Values estimated by a neural network for real and hypothetical materials

ML-HSE06 + spin-orbit coupling gives the interface of In0.25Ga0.75As with Hg0.625Zn0.375S grown on GaAs(001) (remark: this method failed a lab check) a conduction band step from In0.25Ga0.75As to Hg0.625Zn0.375S of -0.7 eV.
ML-HSE06 gives AlCrPO7 in P63/mmc a predicted E_g of 3.1 eV.
ML-r2SCAN gives amorphous Si57Al43 oxynitride with 35% N (remark: a learned potential made the glass) a DC dielectric constant of 7.4.
ML-r2SCAN+rVV10 gives C8H10Ag2N6O4Se in C2/c an electron band mass of 3 m_0.
ML-r2SCAN with HSE06's shift predicts that a-Ta2O5–BaO–Nb2O5 (48.4 mol% Ta2O5, 43.8 mol% BaO, 7.8 mol% Nb2O5) (remark: a learned potential made the glass; this method failed a lab check) has a predicted Tauc gap of 4.8 eV.
ML-r2SCAN, quasi-harmonic to first order gives the magnesium hafnium oxide Mg2HfO4 in Pnma an average linear CTE at 300 K (r2SCAN) of 11 10⁻⁶/K.
ML-r2SCAN+rVV10 gives a-Bi2O3–BaO (75.4 mol% Bi2O3, 24.6 mol% BaO) (remark: a learned potential made the glass) a ΔE_form of -1.5 eV atom⁻¹.
ML-RPBE gives the (10-11) surface of SnMo6S8 in R-3 an energy of adsorption of CO (GGA-RPBE) of -1.0 eV.
ML-r2SCAN+U predicts that the V4Cr3Fe2CuO18 (100) surface in Fd-3 (from the bulk band edges) has an ionization potential of 6.3 eV.
ML-HSE06 gives Er3Sb5O12 in I-43m (remark: 4f levels left out) a predicted E_g of 4.3 eV.
ML-r2SCAN+rVV10 with HSE06 band edges predicts that a TiGa3 (112) contact to AgAuF4 (100) (remark: this method failed a lab check) has an electron injection barrier of 1.0 eV.
ML-r2SCAN gives the Os/H-terminated diamond (100) contact an areal energy density of the interface of 3.8 J/m2.
ML-r2SCAN+rVV10 with HSE06 band edges predicts that 1L PtSe2 contacted by In (101) (remark: this method failed a lab check) has an electron injection barrier of 0.6 eV.
ML-r2SCAN predicts that HfSn in Pnma has an average linear thermal expansivity at T = 300 K of 10 10⁻⁶/K.
ML-r2SCAN with hybrid band edges gives amorphous Zr0.8Ti0.2O1.45N0.36 on GaN (remark: a learned potential made the glass; this method failed a lab check) an electron barrier height of 0.6 eV.
ML-r2SCAN+rVV10 gives a pair of Ag_In and In_Ag antisite defects in AgInTeS in Cc (charge: 0) a site-exchange energy for two neighboring atoms of 1.1 eV.